ML-DFT (r2SCAN) gives amorphous YBP (atomic ratio Y:B:P = 61:20:19) (remark: a learned potential made the glass) a formation energy of -0.60 eV atom⁻¹.
ML-r²SCAN+rVV10 predicts that amorphous Hf–Mg–O (32.7 at.% Hf, 1 at.% Mg and 66.3 at.% O) (remark: a learned potential made the glass) has a formation energy of -3.71 eV atom⁻¹.
ML-r²SCAN+rVV10 gives amorphous Ge–Mg–O (30.1 at.% Ge, 4.9 at.% Mg and 65 at.% O) (remark: a learned potential made the glass) a formation energy of -1.84 eV atom⁻¹.
ML-r²SCAN+rVV10 predicts that amorphous Si–P–In–O (19 at.% Si, 8.5 at.% P, 5.2 at.% In and 67.2 at.% O) (remark: a learned potential made the glass) has a formation energy of -2.61 eV atom⁻¹.
ML-DFT (r2SCAN) gives amorphous FeP (atomic ratio Fe:P = 74:26) (remark: a learned potential made the glass) a formation energy of -0.16 eV atom⁻¹.
ML-r²SCAN+rVV10 gives amorphous Si–Li–O (27.7 at.% Si, 11.3 at.% Li and 61 at.% O) (remark: a learned potential made the glass) a formation energy of -2.87 eV atom⁻¹.
ML-r²SCAN+rVV10 predicts that amorphous Sn–Mg–Zn–O (25.7 at.% Sn, 6.7 at.% Mg, 4.8 at.% Zn and 62.8 at.% O) (remark: a learned potential made the glass) has a formation energy of -1.90 eV atom⁻¹.
ML-r²SCAN+rVV10 gives amorphous NaAsSe (atomic ratio Na:As:Se = 37:31:32) (remark: a learned potential made the glass) a formation energy of -0.50 eV atom⁻¹.